Estimates, from a fitted model

# ML-estimated enthalpy of formation from the elements [eV/atom]; ML-estimated highest Γ-point phonon frequency [cm⁻¹]; ML-estimated Debye temperature [K]
Pd3Si | -0.62 334 320
rubidium chromium indium iodide Rb9Cr6InI30 | -1.01 225 113
Hf-In compound HfIn3 (I4/mmm, No. 139) | -0.22 160 261
Ag2 O4 P2 | -1.51 1083 255
iridium iodide IrI3 | -0.22 190 127
Au1 Pt1 Te2 Y2 | -1.15 196 203
iron hydride FeH2 | 0.00 1640 640
Te3Pb2Ti8 | -0.53 292 239
F4 I1 K1 (I4/mcm, No. 140) | -1.99 521 181
K4 S6 Sb1 Y1 | -1.41 373 222
Cu1 F4 Li2 | -2.65 634 456
Co3Br | -0.16 287 264
ZrMo | -0.12 227 292
V-Fe-Pd compound V2FePd | -0.16 280 370
iron iodide FeI3 | -0.30 214 120
platinum phosphide PtP | -0.57 447 266